Values estimated by a neural network for possibly hypothetical materials.

Pt3Sn(111)/baddeleyite-structured HfO2(001) interface by ML-r2SCAN+rVV10 with HSE06 band edges → n-type Schottky barrier height 2.17 eV
junction between PbGeO3 and Ba0.5Pb0.5Sn0.25Ti0.75O3, strained to KTa0.75Nb0.25O3 (001) by an ML model of a dielectric-dependent hybrid with spin–orbit coupling (remark: this method failed a lab check) → band offset VBM(PbGeO3) − VBM(Ba0.5Pb0.5Sn0.25Ti0.75O3) 0.18 eV
single-layer PdSe2/W(110) by ML-r2SCAN+rVV10 with HSE06 band edges (remark: this method failed a lab check) → n-type Schottky barrier height 1.14 eV
Sr2FeScO5 (strontium iron scandium oxide) (No. 35) by ML-r2SCAN+U and HSE06 → static dielectric constant κ 18.5